Machine-learning estimates, not calculations

[ML-predicted HSE06] zinc-blende GaAs, nearest-neighbor pair of O substituting for As and substitutional Hf on the Ga sublattice: binding energy (positive if they attract) (Hf_Ga(+1) + O_As(-1) → Hf_Ga–O_As(0)) = 1.18 eV
[ML-estimated HSE06] wurtzite GaN, nearest-neighbor pair of Ca at a Ga site and substitutional C on the Ga sublattice: Fermi-level-dependent binding energy at the valence band's top = 1.33 eV